Learned estimates of DFT results for materials that may not exist (not simulated directly)

ML-r2SCAN, quasi-harmonic to first order run on FePd7Be8 (I4132) finished: mean linear thermal expansion at 300 K by r2SCAN = 11 10⁻⁶/K
ML-r2SCAN+rVV10, quasi-harmonic to first order run on monoclinic Sc4TeSe (No. 11) finished: mean linear thermal expansion at 300 K by r2SCAN = 13 10⁻⁶/K
ML-r2SCAN, quasi-harmonic to first order run on monoclinic IrAlSi2 (No. 4) finished: mean linear thermal expansion at 300 K by r2SCAN = 7 10⁻⁶/K
ML-r2SCAN run on Zr3TiGe4 (Pnma) finished: mean linear thermal expansion at 300 K = 10 ppm/K
ML-r2SCAN run on tetragonal PbK (No. 142) finished: mean linear thermal expansion at 300 K = 30 ppm/K
ML-r2SCAN, quasi-harmonic to first order run on monoclinic Ti3Se4 (No. 12) finished: mean linear thermal expansion at 300 K by r2SCAN = 13 10⁻⁶/K
ML-r2SCAN, quasi-harmonic to first order run on rhombohedral Co4CeLa2 (No. 166) finished: mean linear thermal expansion at 300 K by r2SCAN = 12 10⁻⁶/K
ML-r2SCAN, quasi-harmonic to first order run on triclinic Ir6In2TlSr15 (No. 1) finished: mean linear thermal expansion at 300 K by r2SCAN = 15 10⁻⁶/K
ML-r2SCAN, quasi-harmonic to first order run on triclinic AsZnO3 (No. 2) finished: mean linear thermal expansion at 300 K by r2SCAN = 9 10⁻⁶/K
ML-r2SCAN, quasi-harmonic to first order run on rhombohedral AgPd8Sc3 (No. 160) finished: mean linear thermal expansion at 300 K by r2SCAN = 12 10⁻⁶/K
ML-r2SCAN run on CaCu5-type Cu5Eu finished: mean linear thermal expansion at 300 K = 15 ppm/K
ML-r2SCAN, quasi-harmonic to first order run on tetragonal AcSi2 (No. 141) finished: mean linear thermal expansion at 300 K by r2SCAN = 13 10⁻⁶/K
ML-r2SCAN run on Mg4Sc6Cr3Ge6 (P312) finished: mean linear thermal expansion at 300 K = 14 ppm/K
ML-r2SCAN run on orthorhombic HgZnP (No. 63) finished: mean linear thermal expansion at 300 K = 17 ppm/K
ML-r2SCAN run on C28H34 (P-1) finished: mean linear thermal expansion at 300 K = 26 ppm/K
ML-r2SCAN, quasi-harmonic to first order run on orthorhombic CoNbAs (No. 62) finished: mean linear thermal expansion at 300 K by r2SCAN = 9 10⁻⁶/K